Rough figures, taken from calculations and perturbed at random

Q: What does approximate HSE06 give for cobalt interstitial migration in polar orthorhombic HfO2 (Pca21) (q = 0, unpaired electrons: 1)?
A: The [0 0 1] migration barrier is 1.9 eV.